Properties predicted by machine learning for possibly hypothetical materials.

formula & space group & system & functional & remark & transition level above valence band (0/-1) [eV] \\
\hline
GeSe2 & I-42d, No. 122 & Al substitutional on Ge (Al_{Ge}) & ML-r2SCAN+rVV10 with HSE06 band edges & further charges may be stable & 0.4 \\
CuMg2AlSe4 & I-42m & H on Se's site & ML-HSE06 & further charges may be stable & 1.5 \\
InPS4 & P-42c & S on In's site & ML-DD-RSH-CAM & further charges may be stable & 1.4 \\
AlN & P63mc & Si on Al's site & ML-PBE0 & further charges may be stable & 5.8 \\